Estimates for ideal, clean interfaces

tetragonal MnGa(001)/ζ-Fe2N-type W₂C(010) interface; surrogate r2SCAN+rVV10; ideal work of separation 4.61 J/m^2
cubic NbO(110)/tetragonal Ta₂Ni(110) interface; surrogate r2SCAN+rVV10; ideal work of separation 4.05 J/m^2
tetragonal SnO(001)/orthorhombic YCuS₂(101) interface; surrogate r2SCAN+rVV10; ideal work of separation 0.53 J/m^2
CsCl-type TbMg(100)/tetragonal Ta₂Si(211) interface; surrogate r2SCAN+rVV10; ideal work of separation 3.06 J/m^2
Pm-3m SrTl(110) on Im-3m Ta(111); surrogate r2SCAN+rVV10; ideal work of separation 2.14 J/m^2
scheelite ZrGeO₄(001)/B1 CdO(100) interface; surrogate r2SCAN+rVV10; ideal work of separation 0.9 J/m^2
CrB-type NiB(010)/orthorhombic LaAsTe(001) interface; surrogate r2SCAN+rVV10 (remark: this method failed a lab check: work of separation); ideal work of separation 1.33 J/m^2
fcc Cu(100)/monoclinic InTaO₄(010) interface; surrogate r2SCAN+rVV10 (remark: this method failed a lab check: work of separation); ideal work of separation 1.41 J/m^2
tetragonal TaO₂(100)/tetragonal Cu₂HgGeS₄(103) interface; surrogate r2SCAN+rVV10 (remark: this method failed a lab check: work of separation); ideal work of separation 0.92 J/m^2
P63/mmc Lu(0001) on I-42d MgSiAs2(100); surrogate r2SCAN+rVV10 (remark: this method failed a lab check: work of separation); ideal work of separation 2.64 J/m^2
F-43m ZnSe(100) on Pnma La2TiO5(100); surrogate r2SCAN+rVV10; ideal work of separation 1.18 J/m^2
cubic Ir₃Ge₇(100)/B1 TbTe(100) interface; surrogate r2SCAN+rVV10; ideal work of separation 1.46 J/m^2